Estimates, from a fitted model

The ML-estimated volume per atom of PdCoTaO6 has a value of 10.35 Å³.
The ML-estimated volume per atom of Si3H5Br2NO has a value of 17.18 Å³.
The ML-estimated volume per atom of Ba2K9Ge3Te9S6 has a value of 34.3 Å³.
The ML-estimated volume per atom of Ga2Mn9H8Se8O32 (P-1) has a value of 12.27 Å³.